Values estimated by a neural network for materials that may not exist (not calculations)

When MgY3Mn4O12 (Pm) is calculated with ML-r²SCAN+U (remark: without LO-TO splitting), the highest zone-center phonon frequency is 610 cm⁻¹.
When ordered Mg0.5Zn0.5Se (Pnma) is calculated with ML-r²SCAN+rVV10 (remark: without LO-TO splitting), the highest zone-center phonon frequency is 335 cm⁻¹.
We ran ML-r²SCAN+rVV10 on In4Se3 (Pnnm) (remark: without LO-TO splitting) and found that its highest zone-center phonon frequency is 220 cm⁻¹.
When Li3VO4 (Pmn21) is calculated with ML-r²SCAN (remark: without LO-TO splitting), the highest zone-center phonon frequency is 857 cm⁻¹.
When ordered Na0.5Li0.5HgSeS3 (Cc) is calculated with ML-r²SCAN (remark: without LO-TO splitting), the highest zone-center phonon frequency is 423 cm⁻¹.
When CaMg2Au (Cmcm) is calculated with ML-r²SCAN (remark: without LO-TO splitting), the highest zone-center phonon frequency is 255 cm⁻¹.
When Sb2S5 (Cmmm) is calculated with ML-r²SCAN+rVV10 (remark: without LO-TO splitting), the highest zone-center phonon frequency is 461 cm⁻¹.
We ran ML-r²SCAN+U on V7Co6Pb6O33 (Pnma) (remark: without LO-TO splitting) and found that its highest zone-center phonon frequency is 954 cm⁻¹.
When GdScO3 (P4/nmm) is calculated with ML-r²SCANh (remark: without LO-TO splitting), the highest zone-center phonon frequency is 717 cm⁻¹.
We ran ML-r²SCAN on Zn3Sb2As4 (P2_1/c) (remark: without LO-TO splitting) and found that its highest zone-center phonon frequency is 245 cm⁻¹.
When TlBi23Al8O48 (P1) is calculated with ML-r²SCAN (remark: without LO-TO splitting), the highest zone-center phonon frequency is 808 cm⁻¹.
When C11H11ClN2O (P2_1) is calculated with ML-r²SCAN (remark: without LO-TO splitting), the highest zone-center phonon frequency is 3230 cm⁻¹.
We ran ML-r²SCAN+U on V2Zn4O9 (Fm-3m) (remark: without LO-TO splitting) and found that its highest zone-center phonon frequency is 869 cm⁻¹.
We ran ML-r²SCAN on Ba3GeBi6Se13 (C2/m) (remark: without LO-TO splitting) and found that its highest zone-center phonon frequency is 188 cm⁻¹.
We ran ML-r²SCAN on Y3CoAg2 (Cmmm) (remark: without LO-TO splitting) and found that its highest zone-center phonon frequency is 185 cm⁻¹.
When Ca2B6O11 (P4bm) is calculated with ML-r²SCAN (remark: without LO-TO splitting), the highest zone-center phonon frequency is 1519 cm⁻¹.